Estimates, from a fitted model

# ML-estimated enthalpy of formation from the elements [eV/atom]; ML-estimated Debye temperature [K]; ML-estimated mean atomic volume [Å³]; ML-estimated heat conductivity [W/mK]; ML-estimated point of fusion [K]
In₄Te₆CSe is -0.24 150 32 0.77 908
EuTlO₂ is -2.34 232 17.5 2.31 1602
Ge₂Ru (Pnnm) is -0.27 447 15.4 7.1 1495
SbIr is -0.33 256 18.9 28.3 1806
Ga₆Pd₃RhBr₂₇ is -0.83 128 31 0.76 501
RhSn₃ is -0.36 257 22 11.0 1136
Na₂Yb₂C₂O₇ is -2.55 391 12.4 3.37 1426
Sm3Ga5S12 (Ia-3d) is -1.47 313 22 1.95 1391